Formula & Symmetry & Method & Remark & ω$_{max}$(Γ) [cm-1] \\
\hline
Li3CeCr8Cu3PoO24 & Im-3 & ML-r²SCAN+U & without LO-TO splitting & 680 \\